Output of a DFT surrogate for known or invented materials (not simulated directly):

| Crystal | Space group | Case | Functional | Remark | Result |
|---|---|---|---|---|---|
| TiFe4Co2Ta2Si3 | C2/m | - | ML-r²SCAN | - | B0 253 GPa |
| hexagonal AlN (11-20)/tetragonal CuInS2 (110) interface | - | - | ML-r2SCAN+rVV10 with HSE06 band edges | - | valence band offset of AlN with respect to CuInS2 -1.7 eV |
| C8H6ClFO3 | P2_1 | - | ML-r2SCAN+rVV10 | - | predicted energy band gap 3.6 eV |
| cubic BAs (110)/tetragonal CuGaSe2 (101) interface | - | - | ML-r2SCAN+rVV10 with HSE06 band edges | - | valence band offset of BAs with respect to CuGaSe2 0.3 eV |
| RuSbP | P2_1/c | Si_P center, growth conditions most conducive to defect formation | ML-r2SCAN with HSE06 band edges | further charges may be stable | formation energy with the Fermi level at midgap 0.8 eV |
| GaIrSe3 | C2/m | V_Ir center, growth conditions most conducive to defect formation | ML-r2SCAN with HSE06 band edges | further charges may be stable | formation energy with the Fermi level at midgap 1.2 eV |
| SrAg5Ga | I-4m2 | - | ML-r²SCAN | - | G 21 GPa |
| In4Te3S | P6_3mc | In_i center | ML-HSE | further charges may be stable | (0/1+) charge transition level above the VBM 0.9 eV |
| melt-quenched amorphous Sc-Al-Si-O (cation ratio Sc:Al:Si = 47:30:23) | - | - | ML-HSE | a learned potential made the glass | predicted Eg including tail states 5.4 eV |
| crystalline IrZn on amorphous ZrO2 with 2 O/nm² between them | - | - | ML-r²SCAN | a learned potential made the glass; this method failed a lab check | effective work function 4.8 eV |
| (0 0 1)-oriented Ba3RaTh2S8 surface | Fmmm | - | ML-r2SCAN+rVV10 | - | surface energy σ 0.6 J/m2 |
| melt-quenched amorphous silicon-antimony-tellurium (29 at.% Si, 28 at.% Sb and 43 at.% Te) | - | - | ML-r2SCAN+D3 | a learned potential made the glass | predicted Eg excluding tail states 1.1 eV |
| Cu5Pt6In | P2/m | - | ML-r²SCAN | - | G 64 GPa |
| melt-quenched amorphous Si27.4Ta6O59.9N6.7 | - | - | an ML model of a learned potential | - | mass per unit volume 3.2 g/cm^3 |
| β-(Al0.25Ga0.75)2O3/β-Al1.25In0.25Ga0.5O3 interface on β-Al1.25Ga0.75O3(001) | - | - | an ML model of a dielectric-dependent hybrid+SOC | this method failed a lab check | conduction band offset of β-Al1.25In0.25Ga0.5O3 with respect to β-Al0.5Ga1.5O3 0.2 eV |
| LaYF7 | P2_1/c | - | ML-r²SCAN | - | hole effective mass mp* 15 m_e |
| Rb2SeBr4 | I4/mmm | - | ML-r2SCAN+rVV10 | - | hole effective mass mp* 10 m_e |
| KNbO3/SrGeO3 interface on SrTiO3(001) | - | - | an ML model of a dielectric-dependent hybrid+SOC | this method failed a lab check | valence band offset of KNbO3 with respect to SrGeO3 -0.2 eV |
| bilayer of Pb3As2Te6 | - | - | ML-r2SCAN+rVV10 | this method failed a lab check | work of separation W_sep 0.35 J/m2 |
| C3H11ClNOP | P-1 | - | ML-r2SCAN+rVV10 | - | average electron effective mass 1.0 m_e |
| melt-quenched amorphous Zn-Al-O (cation ratio Zn:Al = 59:41) | - | - | ML-r2SCAN+rVV10 | a learned potential made the glass | elastic modulus 105 GPa |
| InBi on Cd2SeTe(001) | - | - | ML-r²SCAN | - | interface energy 0.2 J/m2 |
| Ge/Zn0.125Cd0.25Mg0.625S interface on ZnSe(001) | - | - | ML-HSE06+SOC | this method failed a lab check | valence band offset of Ge with respect to Zn0.125Cd0.25Mg0.625S 2.5 eV |
| TmTa3O10 | Fddd | - | ML-HSE | 4f levels left out | predicted energy band gap 3.7 eV |